Estimated by a model fitted to DFT

When one Sc atom in place of a host Hf atom as a nearest neighbour of P at a site normally held by Hf in monoclinic HfO2 [P21/c] is calculated with ML-HSE06, the binding energy (positive if they attract) (between neutral defects) is 4.1 eV.